Machine-learning estimates for real and hypothetical materials (not first-principles results).

* I-42d CuAlS2(110) on P42/mnm SnO2(110): ML-r²SCAN+rVV10 with HSE06 band edges valence offset (film less substrate) 2.42 eV
* F-43m ZnSe(110) on Fm-3m MnS(100): ML-r²SCAN+rVV10 with HSE06 band edges valence offset (film less substrate) -0.21 eV
* cubic La2O3(110) on a Ca3GeO(121) substrate: ML-r²SCAN+rVV10 with HSE06 band edges valence offset (film less substrate) -4.40 eV
* SiC2N4(100) on a Bi12GeO20(100) substrate: ML-r²SCAN+rVV10 with HSE06 band edges valence offset (film less substrate) -0.21 eV
* Cu2O(110) on a MgAl2O4(100) substrate, fit 3: ML-r²SCAN+rVV10 with HSE06 band edges valence offset (film less substrate) 3.36 eV
* Sb2S3(100) on a BiOBr(001) substrate: ML-r²SCAN+rVV10 with HSE06 band edges valence offset (film less substrate) 2.07 eV
* Y3TaO7(110) on a Sr2SnS4(010) substrate: ML-r²SCAN+rVV10 with HSE06 band edges valence offset (film less substrate) -1.16 eV
* AgCl(100) on a LuN(100) substrate: ML-r²SCAN+rVV10 with HSE06 band edges valence offset (film less substrate) -1.38 eV
* CaSc2O4(001) on an InPO4(010) substrate: ML-r²SCAN+rVV10 with HSE06 band edges valence offset (film less substrate) 1.21 eV
* FeAs2(101) on a Pb2ZrTiO6(110) [perovskite (100)] substrate: ML-r²SCAN+rVV10 with HSE06 band edges valence offset (film less substrate) 1.79 eV
* ZnIn2Te4(100) on a BeTe(110) substrate: ML-r²SCAN+rVV10 with HSE06 band edges valence offset (film less substrate) -0.28 eV
* rhombohedral InSe(0001) on an AgCu2PS4(010) substrate: ML-r²SCAN+rVV10 with HSE06 band edges valence offset (film less substrate) 0.27 eV
* IrF3(10-14) on an AlP(110) substrate: ML-r²SCAN+rVV10 with HSE06 band edges valence offset (film less substrate) 0.07 eV
* Imma Zn2SnO4(100) [spinel (110)] on Cc Cu2SiSe3(010): ML-r²SCAN+rVV10 with HSE06 band edges valence offset (film less substrate) -2.17 eV
* MgCl2(0001) on an InP(110) substrate: ML-r²SCAN+rVV10 with HSE06 band edges valence offset (film less substrate) -3.59 eV
* P63/mmc LiNbO2(0001) on Fm-3m PbF2(111): ML-r²SCAN+rVV10 with HSE06 band edges valence offset (film less substrate) 4.54 eV
* InGaN2(110) [wurtzite (10-10)] on a trigonal SiO2(10-11) substrate, fit 2: ML-r²SCAN+rVV10 with HSE06 band edges valence offset (film less substrate) 2.46 eV
* hexagonal MoS2(0001) on a cubic GeTe(100) substrate, fit 3: ML-r²SCAN+rVV10 with HSE06 band edges valence offset (film less substrate) -1.14 eV
* BaF2(110) on a cubic GeTe(110) substrate: ML-r²SCAN+rVV10 with HSE06 band edges valence offset (film less substrate) -4.76 eV
* tetragonal BaTiO3(110) on a Na2Se(111) substrate: ML-r²SCAN+rVV10 with HSE06 band edges valence offset (film less substrate) -1.99 eV
* cubic LaAlO3(110) on a SrNiF6(11-20) substrate: ML-r²SCAN+rVV10 with HSE06 band edges valence offset (film less substrate) 2.60 eV
* cubic ZnS(110) on a Li3P(0001) substrate: ML-r²SCAN+rVV10 with HSE06 band edges valence offset (film less substrate) -1.51 eV
* Sc2Se3(001) on an InP(111)B substrate: ML-r²SCAN+rVV10 with HSE06 band edges valence offset (film less substrate) -0.26 eV
* F-43m GaSb(110) on P63mc GaN(11-20): ML-r²SCAN+rVV10 with HSE06 band edges valence offset (film less substrate) 1.97 eV
* SrHfO3(001) on a BiFeO3(11-20) substrate: ML-r²SCAN+rVV10 with HSE06 band edges valence offset (film less substrate) -0.98 eV
* hexagonal MoS2(0001) on a CuAlSe2(110) substrate: ML-r²SCAN+rVV10 with HSE06 band edges valence offset (film less substrate) 0.27 eV
* Ga2AsP(100) [zincblende (110)] on a ThCl4(100) substrate: ML-r²SCAN+rVV10 with HSE06 band edges valence offset (film less substrate) 3.16 eV
* K2PdCl6(100) on a ZnSe2(100) substrate: ML-r²SCAN+rVV10 with HSE06 band edges valence offset (film less substrate) -1.76 eV
* InAs(110) on an AlGa3N4(010) [wurtzite (11-20)] substrate: ML-r²SCAN+rVV10 with HSE06 band edges valence offset (film less substrate) 1.51 eV
* BaSe(100) on a ZnO(11-20) substrate: ML-r²SCAN+rVV10 with HSE06 band edges valence offset (film less substrate) 1.13 eV
* CaSc2O4(001) on a monoclinic ZrO2(111) substrate: ML-r²SCAN+rVV10 with HSE06 band edges valence offset (film less substrate) 0.25 eV
* InNbO4(010) on a WSe2(0001) substrate: ML-r²SCAN+rVV10 with HSE06 band edges valence offset (film less substrate) -2.58 eV